Estimated by a model fitted to DFT

Within ML-predicted DFT-HSE06, the manganese–molybdenum complex (Mn_{i}–Mo_{In}) in bixbyite indium sesquioxide is found to have an E_b (Fermi level at the host's own trapped hole's level, positive means attraction) of -3.41 eV.
The tin–boron complex (Sn_{Ga}–B_{Ga}) in indium gallium zinc oxide (InGaZnO4) in P2/m (long-range-ordered alloy) was studied in estimated DFT-HSE06, where its E_b ((B_{Ga}-Sn_{Ga})^+ from B_{Ga}^0 + Sn_{Ga}^+, positive means attraction) equals 0.17 eV.
The hafnium–copper complex (Hf_{Zn}–Cu_{Zn}) in wurtzite zinc monoxide in P63mc was studied in estimated DFT-HSE06, where its E_b (Fermi energy at the valence band edge, positive means attraction) equals -0.05 eV.
The chlorine–germanium complex (Cl_{i}–Ge_{Zr}) in monoclinic zirconium oxide in P21/c was studied in ML-DFT-HSE06, where its E_b ((Ge_{Zr}-Cl_{i})^2+ from Ge_{Zr}^+ + Cl_{i}^+, positive means attraction) equals 0.66 eV.
The silicon–iron complex (Si_{Hf}–Fe_{Hf}) in monoclinic hafnium dioxide in P21/c was studied in surrogate DFT-HSE06 (remark: shallow levels aren't counted), where its (+/0) donor level above the valence band equals 0.82 eV.
A vacancy of O next to interstitial Cu in cubic Y2O3 in Ia-3 was studied in ML-estimated DFT-HSE06 (remark: shallow levels aren't counted), where its acceptor ionization energy (0/-) equals 4.99 eV.
Within estimated DFT-HSE06, Ti on W's site next to a vacancy of Se in 2H-WSe2 in P63/mmc is found to have an E_b ((Ti_{W}-V_{Se})^2- from Ti_{W}^2- + V_{Se}^0, positive means attraction) of 0.22 eV.
Scandium hopping between interstitial positions in diamond-cubic elemental silicon (charge state +3) was studied in ML-predicted DFT-r2SCAN, where its migration barrier equals 1.56 eV.